Surrogate-model predictions

Task: estimate the ML-predicted r2SCAN+rVV10 result for GaSb(111)A/BaSe₃(100).
Answer: separation work 1 J/m^2

Task: estimate the ML-predicted r2SCAN+rVV10 result for TiSi₂(010) (Fddd)/V₂AlC(0001).
Answer: separation work 4.9 J/m^2

Q: What does ML-predicted r2SCAN+rVV10 give for Fd-3m Pd13Te3(111) on Pnnm InS(010) (remark: this method failed a lab check: work of separation)?
A: The separation work is 2 J/m^2.

Task: estimate the ML-predicted r2SCAN+rVV10 result for Im-3m Ir3Ge7(100) on C2/m CuAl(001).
Answer: separation work 2.8 J/m^2

Task: estimate the ML-predicted r2SCAN+rVV10 result for MnGa(001)/Ni(111).
Answer: separation work 4.5 J/m^2

Q: What does ML-predicted r2SCAN+rVV10 give for CrB(111)/BaAgSb(101̄0) (remark: this method failed a lab check: work of separation)?
A: The separation work is 1.4 J/m^2.

Q: What does ML-predicted r2SCAN+rVV10 give for Al(110)/TbTe(100)?
A: The separation work is 0.9 J/m^2.

Q: What does ML-predicted r2SCAN+rVV10 give for Nb(110) on LaGaO3(100) (orthorhombic perovskite structure) (remark: this method failed a lab check: a work of adhesion's change between two substrates)?
A: The ideal work of separation (W_sep) is 2.6 J/m^2.